1. FeSiB glass (atomic ratio Fe:Si:B = 77:11:12): ML-r2SCAN meta-GGA (remark: a learned potential made the glass; the modulus is about 15% above a fully relaxed glass's) Young's modulus 163 GPa
2. amorphous Si–Al–O–N (36.4 at.% Si, 5 at.% Al, 15.2 at.% O and 43.4 at.% N): ML-r2SCAN+rVV10 (remark: a learned potential made the glass) Young's modulus 215 GPa
3. amorphous SiN:H (41 at.% Si, 43 at.% N and 16 at.% H, density 2.081 g/cm³): ML-r2SCAN+rVV10 (remark: a learned potential made the glass) Young's modulus 109 GPa
4. amorphous As7Ge6Te68S19: ML-r2SCAN+rVV10 (remark: a learned potential made the glass) Young's modulus 18.6 GPa